According to ML-r2SCAN+U, Li2SrF4 (space group I4/mmm) has a formation energy per atom of -3.55 eV atom⁻¹.
According to ML-r2SCAN+rVV10, Mo1 N2 Sb2 (space group I2$_{1}$2$_{1}$2$_{1}$, No. 24) has a formation energy per atom of -0.18 eV atom⁻¹.
At the ML-r2SCAN+rVV10 level, Hf1 Hg1 Se2 (space group P3m1, No. 156) shows a formation energy per atom of -1.05 eV atom⁻¹.
According to ML-r²SCAN, Hf3Ti2Si3C8 (space group Immm) has a formation energy per atom of -0.60 eV atom⁻¹.